formula; space group; case; method; remark; result
In0.3125Al0.5Ga0.1875N/Al0.3125Ga0.6875N on GaN(0001); -; -; ML-HSE06+SOC; this method failed a lab check; VBO (In0.3125Al0.5Ga0.1875N relative to Al0.3125Ga0.6875N) 0.30 eV
Mo3MnB4; Pm; (001) surface; ML-r²SCAN; -; electron work function 4.22 eV
non-crystalline Te48Ge28Sb24; -; -; ML-r²SCAN+rVV10; a learned potential made the glass; mass density (ρ) 5.71 g/cm3
amorphous Sc68Al18Si14 oxide; -; -; ML-r²SCAN+rVV10; a learned potential made the glass; formation energy per atom -3.56 eV per atom